crystal, symmetry, method, Θ_D from the first moment of the phonon DOS [K]
Hf2Y2N3, No. 12, ML-DFT-r2SCAN, 557